# Values estimated by a neural network for materials that may not exist (not simulated directly)

Cd8Te7S (F-43m), migration of the sulfur interstitial, path: the easiest / ML-r2SCAN+rVV10 on a learned potential's paths / activation barrier for hopping: 0.55 eV
La2Sc2N3 (C2/m), vacancy-mediated nitrogen self-diffusion, path: the easiest / ML-r2SCAN on a learned potential's paths / activation barrier for hopping: 2.42 eV
CaSn2F6 (P-1), F migration by the vacancy mechanism, charge: -1, path: the easiest / ML-HSE06 on a learned potential's paths / activation barrier for hopping: 0.29 eV
MgBiO3 (Pmmn), vacancy-mediated magnesium self-diffusion, ion charge: 2, path: the easiest / ML-HSE06 on a learned potential's paths / activation barrier for hopping: 1.89 eV
Sb2Te (P4/nmm), vacancy-mediated tellurium self-diffusion, path: the easiest / ML-r2SCAN+rVV10 on a learned potential's paths / activation barrier for hopping: 0.81 eV
KSbTeSe (P21/c), migration of the tellurium interstitial, ion charge: 1, path: the easiest / ML-r2SCAN on a learned potential's paths / activation barrier for hopping: 0.31 eV
AlSbSiO6 (P42nm), vacancy-mediated silicon self-diffusion, ion charge: 2, path: the easiest / ML-HSE06 on a learned potential's paths / activation barrier for hopping: 2.95 eV
CoSi2 (I4/mcm), vacancy-mediated silicon self-diffusion, path: the easiest / ML-r2SCAN on a learned potential's paths / activation barrier for hopping: 0.72 eV
Ca (I4/mmm), migration of the calcium interstitial, path: the easiest / ML-r2SCAN on a learned potential's paths / activation barrier for hopping: 0.01 eV
CuSr3Ti4O12 (P4/mmm), vacancy-mediated copper self-diffusion, ion charge: 2, path: the easiest / ML-HSE06 on a learned potential's paths / activation barrier for hopping: 2.18 eV
FeGa2Se4 (P-42m), vacancy-mediated gallium self-diffusion, ion charge: 2, path: the easiest / ML-HSE06 on a learned potential's paths / activation barrier for hopping: 1.18 eV
BiBO3 (Pna21), vacancy-mediated oxygen self-diffusion, ion charge: -2, path: the easiest / ML-r2SCAN on a learned potential's paths / activation barrier for hopping: 0.51 eV
Sr2InRuO6 (P21/c), O migration by the vacancy mechanism, charge: -2, path: the easiest / ML-HSE06 on a learned potential's paths / activation barrier for hopping: 0.95 eV
Pt2Ga2Te5 (C2/m), migration of the platinum interstitial, path: the easiest / ML-r2SCAN on a learned potential's paths / activation barrier for hopping: 0.94 eV
LaPtO3 (Cm), vacancy-mediated oxygen self-diffusion, ion charge: -2, path: the easiest / ML-r2SCAN on a learned potential's paths / activation barrier for hopping: 0.99 eV
HgBe3O4 (P1), vacancy-mediated beryllium self-diffusion, ion charge: 1, path: the easiest / ML-HSE06 on a learned potential's paths / activation barrier for hopping: 1.66 eV
Al5MoO9 (P-3), vacancy-mediated oxygen self-diffusion, ion charge: -2, path: the easiest / ML-r2SCAN on a learned potential's paths / activation barrier for hopping: 1.58 eV
Bi2OS2 (P4/nmm), migration of the bismuth interstitial, ion charge: 3, path: the easiest / ML-HSE06 on a learned potential's paths / activation barrier for hopping: 0.79 eV
Cs2Au (R-3m), migration of the gold interstitial, path: the easiest / ML-r2SCAN on a learned potential's paths / activation barrier for hopping: 0.29 eV
Ca7MnN6 (Pbcn), Mn migration by the vacancy mechanism, charge: 2, path: the easiest / ML-r2SCAN on a learned potential's paths / activation barrier for hopping: 2.44 eV
Tl2Ru2O7 (Fd-3m), O migration by the vacancy mechanism, charge: -2, path: the easiest / ML-r2SCAN on a learned potential's paths / activation barrier for hopping: 0.93 eV
Sr6RhBi2 (P-62m), vacancy-mediated rhodium self-diffusion, path: the easiest / ML-r2SCAN on a learned potential's paths / activation barrier for hopping: 1.74 eV
La3Ag2Pb (Cmmm), migration of the lanthanum interstitial, path: the easiest / ML-r2SCAN on a learned potential's paths / activation barrier for hopping: 0.26 eV
NiZrO3 (R-3), migration of the nickel interstitial, ion charge: 2, path: the easiest / ML-r2SCAN+U on a learned potential's paths / activation barrier for hopping: 2.37 eV
MgGe4O9 (P321), vacancy-mediated magnesium self-diffusion, ion charge: 2, path: the easiest / ML-HSE06 on a learned potential's paths / activation barrier for hopping: 1.72 eV
Fe3Ge (Pmmn), migration of the iron interstitial, path: the easiest / ML-r2SCAN on a learned potential's paths / activation barrier for hopping: 0.41 eV
Ba3SrCu8Te8 (Pm), vacancy-mediated copper self-diffusion, ion charge: 1, path: the easiest / ML-HSE06 on a learned potential's paths / activation barrier for hopping: 0.62 eV
CoGaB (P21/m), vacancy-mediated boron self-diffusion, path: the easiest / ML-r2SCAN on a learned potential's paths / activation barrier for hopping: 1.36 eV
CoScO3 (Ibca), vacancy-mediated oxygen self-diffusion, ion charge: -2, path: the easiest / ML-r2SCAN on a learned potential's paths / activation barrier for hopping: 0.95 eV
Sr5Sn2P6 (Pbam), migration of the phosphorus interstitial, path: the easiest / ML-HSE06 on a learned potential's paths / activation barrier for hopping: 0.97 eV
InGaP2 (P-4m2), migration of the gallium interstitial, ion charge: 3, path: the easiest / ML-HSE06 on a learned potential's paths / activation barrier for hopping: 1.13 eV
BeF2 (I41/amd), migration of the fluorine interstitial, ion charge: -1, path: the easiest / ML-r2SCAN on a learned potential's paths / activation barrier for hopping: 0.12 eV